Estimates for ideal, clean interfaces

ML-r2SCAN+rVV10 gives the P6₃mc MoN (112̄0)/Pm3̄m YB₆ (111) interface a work of separation (WoS) of 2.86 J m⁻².

ML-r2SCAN+rVV10 predicts that the F4̄3m ZrCoBi (110)/Pbcm TlF (100) interface has a work of separation (WoS) of 0.48 J m⁻².